Estimated by a model fitted to DFT

diamond cubic Si (space group Fd-3m), In on Si's site next to interstitial N; estimated HSE06; binding energy (positive if they attract) (Fermi level at mid-gap): 1.02 eV
zinc-blende GaAs (space group F-43m), S on As's site next to interstitial Cl; surrogate HSE06; binding energy (positive if they attract) (between neutral defects): 1.39 eV
4H-silicon carbide (space group P63mc, #186), complex of a Sb-for-C substitution and a B-for-Si substitution; ML-HSE06; binding energy (positive if they attract) (between neutral defects): 4.73 eV
hafnium oxide (space group Pca21, #29), complex of a Zr-for-Hf substitution and an In-for-Hf substitution; ML-predicted HSE06; binding energy (positive if they attract) (between neutral defects): -0.01 eV
B4 zinc oxide, complex of a Sc-for-Zn substitution and a Be-for-Zn substitution; surrogate HSE06; binding energy (positive if they attract) (between neutral defects): 0.1 eV
HfZrO4 (space group Pc), Be on Hf's site next to interstitial H, an ordered alloy; ML-estimated HSE06; binding energy (positive if they attract) (between neutral defects): 5.11 eV
sphalerite-type cadmium telluride, complex of a Sr-for-Cd substitution and a Be-for-Cd substitution; estimated HSE06; binding energy (positive if they attract) (Be_Cd(0) + Sr_Cd(0) → Be_Cd–Sr_Cd(0)): 0.21 eV
corundum (alumina), complex of a W-for-Al substitution and a Sn-for-Al substitution; ML-predicted HSE06; binding energy (positive if they attract) (Sn_Al(+1) + W_Al(+1) → Sn_Al–W_Al(+2)): -0.33 eV